{"formula": "MnOs2", "sg": "P63/mmc", "xc": "ML-DFT-r2SCAN", "reflectance (550 nm) [%]": 62.4}
{"formula": "Pt2PdGa3La3", "sg": "Imma, no. 74", "xc": "ML-DFT-r2SCAN", "reflectance (550 nm) [%]": 51.9}
{"formula": "Eu3NbB4Mo3Au3", "sg": "Fmm2, no. 42", "xc": "ML-DFT-r2SCAN", "reflectance (550 nm) [%]": 49.5}
{"formula": "Hf8Ba2Se3S3", "sg": "P3m1, no. 156", "xc": "ML-DFT-r2SCAN", "reflectance (550 nm) [%]": 42.5}
{"formula": "SrMg4Cu", "sg": "Pmma", "xc": "ML-DFT-r2SCAN", "reflectance (550 nm) [%]": 75.1}
{"formula": "BaRhPdGa2", "sg": "P1", "xc": "ML-DFT-r2SCAN", "reflectance (550 nm) [%]": 52.9}
{"formula": "ZnCrHf2", "sg": "P4/mmm, no. 123", "xc": "ML-DFT-r2SCAN", "reflectance (550 nm) [%]": 49.9}
{"formula": "Cu2CoSc3", "sg": "P4/mmm, no. 123", "xc": "ML-DFT-r2SCAN", "reflectance (550 nm) [%]": 39.0}
{"formula": "ZrHfSc2O", "sg": "P4/mmm, no. 123", "xc": "ML-DFT-r2SCAN", "reflectance (550 nm) [%]": 53.8}
{"formula": "RuLaAs", "sg": "Amm2, no. 38", "xc": "ML-DFT-r2SCAN", "reflectance (550 nm) [%]": 50.5}
{"formula": "Sr2Al4Ga7Si3Ag6", "sg": "Cmc2_1, no. 36", "xc": "ML-DFT-r2SCAN", "reflectance (550 nm) [%]": 62.1}
{"formula": "Zr41Zn6SiPd", "sg": "P4/mmm, no. 123", "xc": "ML-DFT-r2SCAN", "reflectance (550 nm) [%]": 58.8}
{"formula": "Sc6Tm2P3Se", "sg": "C2/m", "xc": "ML-DFT-r2SCAN", "reflectance (550 nm) [%]": 34.8}
{"formula": "Nb14ZrHf", "sg": "Cmmm, no. 65", "xc": "ML-DFT-r2SCAN", "reflectance (550 nm) [%]": 50.9}
{"formula": "VRh2B4", "sg": "Immm", "xc": "ML-DFT-r2SCAN", "reflectance (550 nm) [%]": 53.5}
{"formula": "ZrGe6Zn", "sg": "P31m, no. 157", "xc": "ML-DFT-r2SCAN", "reflectance (550 nm) [%]": 51.2}
{"formula": "SrSbTi2Al", "sg": "Imm2", "xc": "ML-DFT-r2SCAN", "reflectance (550 nm) [%]": 45.7}
{"formula": "Mo3V3Sc12N13", "sg": "P-3m1, no. 164", "xc": "ML-DFT-r2SCAN", "reflectance (550 nm) [%]": 45.8}
{"formula": "GaZn4Sc5", "sg": "P4/mmm, no. 123", "xc": "ML-DFT-r2SCAN", "reflectance (550 nm) [%]": 51.1}
{"formula": "ZnHf2GdO", "sg": "P4/mmm, no. 123", "xc": "ML-DFT-r2SCAN", "reflectance (550 nm) [%]": 52.8}
{"formula": "Ir2MgY2", "sg": "Immm, no. 71", "xc": "ML-DFT-r2SCAN", "reflectance (550 nm) [%]": 45.9}
{"formula": "Ta2CSb2", "sg": "R-3m, no. 166", "xc": "ML-r2SCAN+rVV10", "reflectance (550 nm) [%]": 53.0}
{"formula": "BaGaCuIn2", "sg": "P4/nmm", "xc": "ML-DFT-r2SCAN", "reflectance (550 nm) [%]": 54.5}
{"formula": "NSrNi4Si2", "sg": "P-6m2, no. 187", "xc": "ML-DFT-r2SCAN", "reflectance (550 nm) [%]": 48.4}